Machine-learning estimates for possibly hypothetical materials (not calculations).

Calculations on Ca4ClTe2 (I4/mmm) with ML-r2SCAN+rVV10 yield an ωp,min of 1.03 eV.

Calculations on HfY5N5 (C2/m) with ML-r2SCAN yield a dip position in the reflection spectrum of 476 nm.

Calculations on Ca7SrGe7N15 (Cc) with ML-r2SCAN shifted to the HSE06 gap yield an E_onset (direct absorption, α = 1/μm) of 2.10 eV.

With ML-r2SCAN, we obtain for NbFe2Zn (Fm-3m) an ε2^inter(3 eV) of 19.3.